# ML estimates (not calculations)

BaYInWO6 (R3m) by ML-hybrid DFT (HSE06) → electronic dielectric constant 4.8
rhombohedral HgIn(112̄0) on a cubic Be₂C(111) substrate by ML-r²SCAN+rVV10 with HSE06 band edges (remark: this method failed a lab check) → Schottky barrier height for electrons 1.3 eV
non-crystalline Se₀.₆₃Si₀.₂₁Ge₀.₀₈Sb₀.₀₈ by ML-r²SCAN+rVV10 (remark: a learned potential made the glass) → mass density ρm 3.8 g cm⁻³
Cs₆FeNiCl₇F₇ (P4/mbm) by ML-r²SCAN+U+rVV10 → electron effective mass 8 m_0